Estimates for ideal, clean interfaces

## Fm3̄m Co₂MnSi(110)/Pm3̄n V₃Sb(110) interface
ML-estimated r²SCAN+rVV10 results
work of separation: 4.87 J m-2

## Pm-3m TiIr3(110) on Fm-3m LaH2(111)
ML-estimated r²SCAN+rVV10 results
work of separation: 3.15 J m-2

## P6/mmm NbB₂(0001)/P6₃mc ZnO(101̄0) interface
ML-estimated r²SCAN+rVV10 results
remark: this method failed a lab check: work of separation
work of separation: 3.16 J m-2

## I4/mmm ZrAl₃(101)/I4/mcm CuAl₂(211) interface
ML-estimated r²SCAN+rVV10 results
work of separation: 2.62 J m-2